| Crystal | Symmetry | Functional | Maximum thin-film energy harvesting figure of merit [GPa] |
|---|---|---|---|
| orthorhombic Y3BrO7 | #20 | ML-r²SCAN and HSE06 | 0.53 |
| orthorhombic Ag2Se3 | #43 | ML-r²SCAN | 0.89 |
| orthorhombic C6H8BKP4 | #36 | ML-r²SCAN+rVV10 and r²SCAN | 0.15 |
| orthorhombic Ga2Te3 | #44 | ML-r²SCAN+rVV10 and r²SCAN | 0.10 |
| monoclinic CuSe3O9 | #9 | ML-r²SCAN and HSE06 | 0.49 |
| GaIn3P4 | P-43m | ML-r²SCAN | 0.02 |
| orthorhombic Sr2InGaS5 | #36 | ML-r²SCAN | 0.75 |
| orthorhombic KLi3In3Ga3Te11 | #36 | ML-r²SCAN+rVV10 and r²SCAN | 0.20 |
| orthorhombic ZnBe2S3 | #43 | ML-r²SCAN | 0.11 |
| triclinic ZnInGaTeSe3 | #1 | ML-r²SCAN+rVV10 and r²SCAN | 0.33 |
| monoclinic ScB5O8(OH)2 | #5 | ML-r²SCAN | 3.51 |
| orthorhombic Pb3O2(SeO3) | #36 | ML-r²SCAN+rVV10 and r²SCAN | 0.81 |